Learned estimates of DFT results for materials that may not exist:

Compound; Space group; System; Theory; Result
Li₅AlS₄; P2₁/m, no. 11; -; ML-DFT (r2SCAN); E_b (hole polaron) 155 meV
C₁₁H₁₁BrO₂S; P-1, no. 2; -; ML-r²SCAN with spin–orbit coupling; valence-band linear Rashba/Dresselhaus spin-splitting coefficient 0.0000 eV Å
Ca2MnTaO6; P21/m; -; ML-r²SCAN+U shifted to the HSE06 gap; energy at which direct absorption first reaches 1 per micrometre 2.77 eV
Ce(AsO₄)S; Pnma, no. 62; -; ML-hybrid DFT (HSE06); reflectance in the transparent region below the gap 0.090
Pd₂OF₃; Pm, no. 6; -; ML-DFT (r2SCAN); Poisson's ratio σ 0.368
YCu₆O₈; P-31m, no. 162; -; ML-DFT (r2SCAN); average interband ε₂ between 800 and 2500 nm 7.3
KSn4(AsO4)3; P21; -; ML-DFT (r2SCAN); vibrational free energy at 100 K 56.7 meV per atom
Sc₂CrCu₆O₁₂; P2₁/c, no. 14; -; ML-r²SCAN shifted to the HSE06 gap; linear absorption coefficient (direct transitions, 589 nm) 9.6 per μm
La₂RhIrAs₂O₂; P-4m2, no. 115; -; ML-DFT (r2SCAN); interband ε_2 at 0.5 eV 10.1
RbTh₂(AsO₄)₃; C2/c, no. 15; at T = 300 K; ML-DFT (r2SCAN); lattice thermal conductivity κ_L 1.61 W m⁻¹ K⁻¹
Mg₂Zn₂Ga₅I; P4/mmm, no. 123; -; ML-DFT (r2SCAN); unscreened plasma energy (minimum over polarisation directions) 4.23 eV
ordered La₃Sn₀.₅Ge₀.₅; P4/mmm, no. 123; -; ML-DFT (r2SCAN); reflectance trough wavelength 457 nm
Sc₁₆CoSb₆Br₃₄; P1, no. 1; -; ML-r²SCAN+rVV10; Poisson's ratio σ 0.248
Pr₃PdGa₁₀; Pmmm, no. 47; -; ML-DFT (r2SCAN); total density of states (TDOS) at E_F 0.252 per eV per atom
Ba₄Sn₂F; I4/mmm, no. 139; -; ML-DFT (r2SCAN); volumetric mass density 4.93 g/cm^3